The (120) surface of Mn2HgSiS4 (Pmn21) (from the bulk band edges) was studied in ML-r2SCAN meta-GGA, where its ionization potential equals 5.6 eV.
Within ML-HSE06 hybrid DFT, N_O in AgAlGe₂O₆ (C2/c) (remark: further charges may be stable) is found to have a transition level above valence band (0/-1) of 1.5 eV.
Within ML-r2SCAN meta-GGA, Y₂Te₄SO₁₄ (P-1) is found to have a mean electron effective mass of 2.1 electron masses.
The (211) surface plane of MgCd₂As₂ (P4₂/nmc) was studied in ML-r2SCAN+rVV10, where its surface energy equals 0.7 J/m².
Within ML-r2SCAN+rVV10 with HSE06 band edges, CuAu(101) deposited on SiO₂(110) (rutile type) is found to have an electron barrier of 3.5 eV.
Pnma Nd2S3(101) on P63/mmc MoSe2(0001) was studied in ML-r2SCAN+rVV10 (remark: this method failed a lab check), where its work of separation equals 0.4 J/m².
Fm-3m ZrC(100) on I-42d CuInTe2(001) was studied in ML-r2SCAN+rVV10 (remark: this method failed a lab check), where its work of separation equals 0.9 J/m².
Within an ML model of the study of adsorption in HSE06 (starting from r2SCAN's structures), the (311) surface of N2NbGe2 (P4/mbm) is found to have an adsorption energy of F by HSE06 of -1.2 eV.
Pt(001) deposited on ζ-Fe2N-structured W₂C(101) was studied in ML-r2SCAN+rVV10 (remark: this method failed a lab check), where its work of separation equals 4.7 J/m².
Within an ML model of a dielectric-dependent hybrid+SOC, the Ca₀.₅Pb₀.₅HfO₃/PbZr₀.₇₅Hf₀.₂₅O₃ heterojunction, pseudomorphic on BaSn₀.₅Ge₀.₅O₃(001) (remark: this method failed a lab check) is found to have a hole barrier from the first layer into the second of 0.3 eV.
Within ML-r2SCAN meta-GGA, La dissolved in Ru at 650 K is found to have a free energy of segregation to grain boundaries of -1.6 eV.
The (100) surface of Co5AlSi (P4/mmm) was studied in ML-r2SCAN meta-GGA, where its surface energy equals 2.2 J/m².